Estimated by a model fitted to DFT

formula & theory & remark & work of separation [J/m²] \\
\hline
CaMg₂Bi₂ (0001)/cubic CuI (110) interface & surrogate r2SCAN+rVV10 & - & 0.48 \\
Pt (001)/rock salt-type NbC (001) stack & surrogate r2SCAN+rVV10 & this method has passed no lab check, and failed one on pairs that react & 3.46 \\